Properties predicted by machine learning for possibly hypothetical materials (not simulated directly):

ML-r²SCAN+rVV10 shifted to the HSE06 gap run on Li4GeMoSe4S2 in Cmc21 finished: refractive index at 589 nm (along c) = 2.66
ML-r²SCAN shifted to the HSE06 gap run on Mg2GaF7 in P42/mnm finished: refractive index at 589 nm (along c) = 1.41
ML-r²SCAN shifted to the HSE06 gap run on Ca3MgO3S in P-6m2 finished: refractive index at 589 nm (along c) = 1.98
ML-r²SCAN shifted to the HSE06 gap run on Rb3CuSn4 in Pmmn finished: refractive index at 589 nm (along c) = 4.18